ML-HSE06 gives ordered BeSb0.5As0.5 (space group P2_12_12_1) an estimated least direct gap of 1.41 eV.
ML-r2SCAN+U gives AgFeO8W2 (space group P2/c) an estimated least direct gap of 1.89 eV.
ML-HSE06 predicts that AlAs2Cs2Rb (space group P-1) has an estimated least direct gap of 1.25 eV.
ML-r2SCAN+rVV10 gives Bi6Fe2Mg9Rb3Sb3 (space group P2_1) an estimated least direct gap of 0.49 eV.
ML-HSE06 gives Nb2O26PuS6Sc4 (space group Cm) an estimated least direct gap of 1.70 eV.
ML-HSE06 gives RaAg2S2 (space group P-3m1) an estimated least direct gap of 1.81 eV.
ML-r2SCAN+U+rVV10 gives ordered SnSe2.5Te0.5 (space group P-1) an estimated least direct gap of 0.73 eV.
ML-HSE06 predicts that Ga3N6Sr2Ta (space group P6_3/m) has an estimated least direct gap of 3.20 eV.
ML-HSE06 predicts that STe (space group P3_121) has an estimated least direct gap of 1.60 eV.
ML-r2SCAN+U gives CrH18V2Y9 (space group R-3) an estimated least direct gap of 0.80 eV.
ML-r2SCAN+rVV10 gives Cr6Li6O22Ra2S (space group P-1) an estimated least direct gap of 2.27 eV.
ML-HSE06 predicts that CsK2Li3Ca3Br12 (space group Imma) has an estimated least direct gap of 5.67 eV.
ML-HSE06 gives BaH9Mg2Rb3 (space group P-3m1) an estimated least direct gap of 4.04 eV.
ML-r2SCAN+rVV10 predicts that C24H20ZnN10O6 (space group P-1) has an estimated least direct gap of 2.71 eV.
ML-HSE06 predicts that C12H16MnN2O8 (space group P-1) has an estimated least direct gap of 3.25 eV.
ML-HSE06 gives AsBaCdH (space group R-3m) an estimated least direct gap of 1.58 eV.